Surrogate-model predictions

At the estimated r2SCAN+rVV10 level, NbB(111)/YZn(100) shows an ideal work of separation of 3.3 J m-2.